Approximate values from a learned model for possibly hypothetical materials

[ML-r²SCAN] monoclinic MgTiNb (C2/m): cell volume per atom = 19.0 Å³/atom